Output of a DFT surrogate (not first-principles results).

Calculations on the (11-1) surface plane of Ga4Cu4Hf3 in Immm with ML-r²SCAN yield an electron work function of 4.2 eV.
With ML-r²SCAN, we obtain for the (10-10) surface plane of Pt8Ac3Rb in R3m an electron work function of 2.8 eV.
With ML-r²SCAN, we obtain for the (011) surface plane of Ni4Mn in Immm an electron work function of 4.3 eV.
Calculations on the (10-11) surface plane of Sc6Y3Li3Te6S8 in P3 with ML-r2SCAN+rVV10 yield an electron work function of 3.8 eV.
With ML-r²SCAN, we obtain for the (100) surface plane of AlCuHf2 in P4/mmm an electron work function of 4.1 eV.
With ML-r²SCAN, we obtain for the (010) surface of Sc8RuPt2 in C2/m an electron work function of 3.5 eV.
With ML-r2SCAN+rVV10, we obtain for the (10-1) surface plane of La3SbPO in P21/m an electron work function of 2.8 eV.
With ML-r2SCAN+rVV10, we obtain for the (011) surface plane of NiZr2As in Amm2 an electron work function of 3.8 eV.
With ML-r²SCAN, we obtain for the (11-23) surface plane of Co9MnWV in R3m an electron work function of 4.8 eV.
Calculations on the (121) surface plane of PdNbTe5 in Pnma with ML-r2SCAN+rVV10 yield an electron work function of 4.9 eV.
Calculations on the (210) surface plane of AlOsReTa in F-43m with ML-r²SCAN yield an electron work function of 4.5 eV.
With ML-r²SCAN, we obtain for the (10-17) surface plane of Zn6Ir2Gd5 in R-3m an electron work function of 3.2 eV.
With ML-r²SCAN, we obtain for the (012) surface plane of GaLa2Si3 in Fmmm an electron work function of 3.7 eV.
With ML-r²SCAN, we obtain for the (11-1) surface plane of AuPt2Pd in P2/m an electron work function of 5.5 eV.
With ML-r²SCAN, we obtain for the (20-21) surface plane of Rh3LuB2 in P6/mmm an electron work function of 4.2 eV.
With ML-r²SCAN, we obtain for the (010) surface plane of AgLaSi in Immm an electron work function of 3.3 eV.